Estimates, from a fitted model

Columns: ML-estimated mean atomic volume [Å³]; ML-estimated fusion temperature [K]; ML-estimated shear modulus [GPa]; ML-estimated highest phonon frequency [THz]
GdErSe3: 25, 1796, 31, 6.4
Ti0.3Ir0.7O2: 10.6, 1827, 100, 24
Hf10H6NCl2O: 13.8, 1764, 64, 37
Ag2GaGe3HO9: 13.0, 1063, 27, 44
SrAs2N12Se18O6F12: 20, 442, 7.1, 38
Na2Gd2Mo3O10: 12.4, 1645, 63, 23
Sm5V3S6O7: 15.6, 1834, 52, 17
K3EuBr6: 37, 905, 6.8, 5.7
KCaAsO4: 15.1, 1522, 32, 26
KNaH6WO6: 10.7, 687, 16, 87
Ti4Mn2O: 13.6, 1717, 80, 16
EuAs12Ru4: 18.3, 1480, 70, 9.3
SrTeF6: 14.9, 789, 18, 17
NaSm3V3O16: 14.3, 1469, 33, 29
NdAl3H12: 10.9, 718, 25, 57
Bi2B5F21: 13.4, 515, 14, 31
LaTl2: 29, 1343, 23, 3.7
K2Li2Nd4Nb2S13: 23, 1402, 23, 13
Na2Co3P4O14: 11.5, 1225, 39, 36
Cu5H8C2V4N2O4: 9.8, 961, 39, 68
ZnH11C4S2O2: 10.4, 390, 7.3, 99
Sm0.34Si2Mg2.66: 20, 1399, 49, 10
Sr3ZrFe6SnS15: 21, 1367, 24, 12
BaHoIn2O5: 14.6, 1960, 59, 19